Surrogate-model predictions

compound	system	theory	complex binding energy for total charge -1 [eV]
zinc-blende ZnTe	Ga_Zn substitutional defect and the Si-on-Zn substitution on neighbouring sites	surrogate HSE06	0.57